Calculated results with some random noise added

With approximate HSE06, we obtain for Mg interstitial in the +2 charge state in SrTiO3 (tetragonal) a diffusion barrier (in all three dimensions) of 0.54 eV.

Calculations on Mn migration by the interstitial mechanism in GeO2 (P3121) (α-quartz, charge +2, unpaired electrons: 5) with approximate HSE06 yield a migration barrier (along [0 0 1]) of 0.05 eV.

With approximate r2SCAN, we obtain for Si(Zn) diffusing via V(Zn) carrying total charge 0 in ZnSe (zinc-blende) a migration barrier (in all three dimensions) of 2.29 eV.

With approximate r2SCAN, we obtain for vacancy-assisted P on As sites (with V_As) in charge state +1 in AlAs (F-43m) (zinc-blende) (remark: The lowest form's or the saddle's largest moves, in the smaller cell and then in HSE06, add up to over 0.8 Å, so HSE06's value is less sure) a migration enthalpy (in all three dimensions) of 2.99 eV.

Calculations on Br_i, q = -1 in rutile SnO2 with approximate r2SCAN (remark: In r2SCAN a form with the displaced host atom further from the guest, or the host further rearranged, lies up to 0.5 eV below the lowest compact form) yield an energy barrier for diffusion (excluding formation) (along [0 0 1]) of 0.06 eV.

Calculations on vacancy-mediated F_N (V_N partner) [+3] in orthorhombic Si2N2O with approximate r2SCAN (remark: r2SCAN's barrier changed by -0.31 eV from the smaller supercell to the larger, so it may not be converged in the cell's size; The guest and the vacancy have formal charges of one sign, so they may repel, and be kept together only by the definition; At the highest saddle the closed shell isn't the lowest electronic state) yield a long-range migration barrier (along [0 1 0]) of 4.74 eV.

With approximate HSE06, we obtain for interstitially diffusing Br in the -1 charge state in In2O3 (Ia-3) (bixbyite) (remark: In r2SCAN a form with the displaced host atom further from the guest, or the host further rearranged, lies up to 0.3 eV below the lowest compact form) a diffusion barrier (in all three dimensions) of 2.5 eV.

Calculations on interstitially diffusing Hf carrying total charge +2 in LaAlO3 (rhombohedral, unpaired electrons: 2) with approximate HSE06 (remark: In HSE06 the form with 0 unpaired electrons is 0.05 eV lower, and its own barrier is 2.66 eV) yield a migration barrier (in all three dimensions) of 1.74 eV.

With approximate r2SCAN, we obtain for substitutional As on the N sublattice diffusing with a N vacancy [+1] in AlN (P63mc) (wurtzite) a kinetic barrier to long-range diffusion (within the (0 0 1) plane) of 5.28 eV.

With approximate r2SCAN, we obtain for the +1 state of Co atom at an interstitial site in litharge-type SnO (unpaired electrons: 2) a diffusion barrier (within the (0 0 1) plane) of 1.13 eV.

Calculations on B_Ga bound to a nearest-neighbour Ga vacancy, q = -3 in Ga2O3 (C2/m) (β-phase) with approximate r2SCAN yield a migration barrier (along [0 1 0]) of 2.26 eV.

Calculations on P migration by the interstitial mechanism in BAs (F-43m) (zinc-blende, charge -1) with approximate r2SCAN yield a diffusion barrier (in all three dimensions) of 1.33 eV.